* tetragonal CaCN<sub>2</sub> (I-42d, no. 122): ML-r2SCAN shifted to the HSE06 gap refractive index at long wavelengths 1.82
* orthorhombic Au<sub>2</sub>ZnSn<sub>6</sub> (Immm, no. 71): ML-r2SCAN permittivity at 633 nm (ε2) 24.0
* Ag4FeSn (F-43m): ML-r2SCAN (remark: probably metallic, and in good metals electrons carry most of the heat) minimum lattice thermal conductivity 0.572 W/(m K)
* trigonal RbPbScF<sub>6</sub> (P312, no. 149): ML-r2SCAN shifted to the HSE06 gap birefringence at 589 nm 0.043
* Nb4AlCo4NiSb6 (I4/m): ML-r2SCAN resistivity times mean free path along worst axis 53 ×10⁻¹⁶ Ω m²
* monoclinic Pd<sub>5</sub>NRh<sub>2</sub> (Cm, no. 8): ML-r2SCAN least unscreened plasma energy over polarisations 3.31 eV
* Hf12NbSi3Ge5H3 (P-31m): ML-r2SCAN absorption of a small sphere in water (700 to 1350 nm) 5.51 μm²/μm³
* Hf2NiSi7 (P-4m2): ML-r2SCAN sunlight absorbed by an opaque piece 36.6 %
* triclinic FrRbSr<sub>2</sub>Cl<sub>6</sub> (P1, no. 1): ML-r2SCAN + SOC r2SCAN gap with the coupling 5.52 eV
* tetragonal BaLa<sub>2</sub>NiO<sub>5</sub> (I4/mcm, no. 140): ML-r2SCAN electron polaron mass 2.81 m_e
* monoclinic Hf<sub>8</sub>Ti<sub>4</sub>Si<sub>3</sub>Ru<sub>3</sub> (P2<sub>1</sub>/c, no. 14): ML-r2SCAN Poisson ratio 0.288
* FrPb(CO3)F (P-6m2), (10-11) surface, from the bulk band edges: ML-r2SCAN electron affinity 1.79 eV
* orthorhombic Sr<sub>2</sub>BiGaO<sub>5</sub> (Fmmm, no. 69): ML-r2SCAN+U shifted to the HSE06 gap onset of direct absorption at 10 per μm 4.03 eV
* orthorhombic TmAgGaAl<sub>2</sub> (Imm2, no. 44): ML-r2SCAN universal anisotropy index 0.193
* tetragonal BaMgPdC<sub>3</sub> (P4<sub>2</sub>/mmc, no. 131): ML-r2SCAN predicted least direct gap 0.75 eV
* monoclinic Hf<sub>4</sub>ZrN<sub>4</sub> (Cm, no. 8): ML-r2SCAN density 12.3 g/cm³